Machine-learning estimates for possibly hypothetical materials (not calculations).

We ran an ML model of a dielectric-dependent hybrid + SOC on the Ba₀.₅Pb₀.₅Hf₀.₂₅Ge₀.₇₅O₃/K₀.₅Ag₀.₅Nb₀.₅Sb₀.₅O₃ heterojunction, strained to Y₀.₅Bi₀.₅GaO₃ (001) (remark: this method failed a lab check) and found that its hole barrier from the first layer into the second is 0.47 eV.

We ran ML-r²SCAN+rVV10 with HSE06 band edges on KF(100) on a hexagonal CdSe(101̄0) substrate and found that its valence offset (film less substrate) is -3.41 eV.

We ran ML-r2SCAN on a-Si₀.₉₂Sr₀.₀₈O₁.₃₅N₀.₃₈ (remark: a learned potential made the glass) and found that its formation energy is -2.46 eV/atom.

When Y₃Cu₄Si₄ in Immm is calculated with ML-r2SCAN, the plasma frequency is 3.27 eV.